Estimated by a model fitted to DFT

ML-r²SCAN+rVV10 run on Ca (111)/V-terminated 211 MAX-type V2AlC (0001) stack (remark: this method has passed no lab check, and failed one on pairs that react) finished: work of separation = 2.3 J/m²
ML-r²SCAN+rVV10 run on hexagonal Nb3Se4 (10-10) on a tetragonal Sm2O2Te (103) substrate (remark: this method failed a lab check: work of separation) finished: work of separation = 1 J/m²